Formula  Symmetry  Functional  Plasma energy ħω_p [eV]
Zr-Zn-In compound Zr6ZnIn2  P-62m, #189  ML-DFT (r2SCAN)  3.2
W2RuB (tungsten ruthenium boride)  Cmcm, #63  ML-DFT (r2SCAN)  4.3